Estimates, from a fitted model

For each compound: ML-estimated formation enthalpy [eV atom⁻¹]; ML-estimated volume per atom [Å³ per atom]; ML-estimated Debye temperature θ_D [kelvins]; ML-estimated H_V [GPa]
Na2HfF6, -3.67 13.29 340 1.91
Li4I2O, -1.65 19.01 260 1.23
Sn0.84Sb0.16O2, -1.91 11.79 520 11.4
PdTlI5, -0.33 38.0 99 0.64
Li7Si2, -0.25 15.97 500 2.43
KErTe1.5S0.5, -1.68 32.2 200 1.51
NaN, -0.09 14.57 390 1.48
LaC (space group Fm-3m), -0.40 21.4 290 5.2
Eu2Dy2GeS7, -1.95 23.5 270 2.92
AgNH2, 0.08 11.26 220 1.33
Rh3SmO6, -1.72 11.39 420 11.9
CdSn4As5, -0.12 24.4 230 2.43
NaCs2Cl3, -2.24 32.8 180 0.284
Ta2ZnH12, 0.08 8.03 330 2.72
Cu8GeO6 (space group Pmn21), -0.80 12.36 250 3.27
Pd3La5, -0.68 28.1 150 2.01
Ru3Fe, 0.04 13.26 490 3.78
Bi0.28Sb0.72ClO, -1.32 20.1 210 1.36
Na7Ge2HO8, -1.95 13.19 410 3.19
BaCsAs2BrO9, -1.52 17.45 250 2.51
SnAg, -0.01 22.2 190 1.10
Sc2Yb, -0.06 29.5 210 0.76
Hf4Si3, -0.88 17.68 360 11.3
V2EuSe6, -1.03 22.4 190 2.06
Sn4Co3, -0.10 17.45 320 5.8
NTi2Te6, -0.57 25.0 190 1.71
MgH1.8F0.2, -0.57 10.00 680 3.40
Li0.97K0.03HO, -1.69 9.06 460 2.16
NbLiGe3O9 (space group P-6c2), -2.18 13.04 440 7.1
Sn0.8755Ge0.1545Te, -0.30 31.1 190 0.71
Cu2Fe6Y2Si3O20, -2.35 11.04 540 9.9
NiErI5, -0.98 36.0 120 1.09